Machine-learning estimates, not calculations

Within estimated HSE06, substitutional As on the O sublattice next to Sc replacing a Hf atom in monoclinic HfO2 (remark: shallow levels aren't counted) is found to have a transition level for 0/-2 relative to the VBM of 2.78 eV.
Within estimated HSE06, Ba on Zr's site next to Mg on Zr's site in baddeleyite (ZrO2) (remark: shallow levels aren't counted) is found to have a E(0/-2) − E_VBM of 1.4 eV.